Predictions of a model fitted to DFT for known or invented materials (not calculations):

ML-r²SCAN run on ordered Ba₀.₅Sr₀.₅CuO₂(101) slab in #123 finished: surface formation energy = 0.96 J m-2
ML-r2SCAN+rVV10 run on hexagonal Li₃As (0001) deposited on orthorhombic As₂O₅ (100) (remark: this method failed a lab check) finished: work of separation per unit area = 2.43 J m-2
ML-r²SCAN run on interface between NiTi and amorphous HfO₂, with 2 O/nm² at the interface (remark: a learned potential made the glass; this method failed a lab check) finished: effective work function (EWF) = 3.78 eV
ML-r2SCAN, from the Fermi surface run on hafnium niobium carbide Hf₄NbC₅ in #139 finished: mean plasma frequency = 4.43 eV